Properties predicted by machine learning (not calculations):

We ran ML-r2SCAN on Mg6Pd5Sn (Immm) and found that its solar absorptance of an opaque sample is 24.4 %.

We ran ML-r2SCAN on Mg2Ir2Zn (C2/c) and found that its solar absorptance of an opaque sample is 46.0 %.

We ran ML-r2SCAN on Lu$_{6}$Si$_{2}$O$_{3}$Se (C2/m) and found that its solar absorptance of an opaque sample is 58.6 %.

We ran ML-r2SCAN on MnNi$_{2}$In$_{3}$ (P4/mmm) and found that its solar absorptance of an opaque sample is 41.8 %.

When Ca$_{3}$Ni$_{9}$Si$_{2}$ (Immm) is calculated with ML-r2SCAN, the solar absorptance of an opaque sample is 38.6 %.

We ran ML-r2SCAN on Sr$_{2}$FeCu$_{13}$SO$_{6}$ (Amm2) and found that its solar absorptance of an opaque sample is 61.9 %.

We ran ML-r2SCAN on Nb$_{2}$PtCuN (P4/mmm) and found that its solar absorptance of an opaque sample is 41.3 %.

We ran ML-r2SCAN on ZrWZn$_{4}$ (F$\bar{4}$3m) and found that its solar absorptance of an opaque sample is 45.7 %.

We ran ML-r2SCAN on La$_{3}$Ru$_{2}$Zn$_{2}$Ge$_{4}$ (Immm) and found that its solar absorptance of an opaque sample is 50.1 %.

When CaSn$_{2}$ (P6$_{3}$mc) is calculated with ML-r2SCAN, the solar absorptance of an opaque sample is 51.4 %.

When Zn$_{2}$Cu$_{3}$Al$_{3}$ (P$\bar{6}$2m) is calculated with ML-r2SCAN, the solar absorptance of an opaque sample is 27.3 %.

When Sr$_{2}$Pt$_{3}$MgIn$_{4}$ (P4$_{2}$/mmc) is calculated with ML-r2SCAN, the solar absorptance of an opaque sample is 32.4 %.

When Ca$_{7}$Al (Fm$\bar{3}$m) is calculated with ML-r2SCAN, the solar absorptance of an opaque sample is 29.2 %.

When Ca$_{4}$RhSn$_{8}$ (Pmm2) is calculated with ML-r2SCAN, the solar absorptance of an opaque sample is 31.5 %.

When La4MgZn5 (P4/mmm) is calculated with ML-r2SCAN, the solar absorptance of an opaque sample is 33.4 %.

We ran ML-r2SCAN on Hf3Rh2N (P4132) and found that its solar absorptance of an opaque sample is 43.6 %.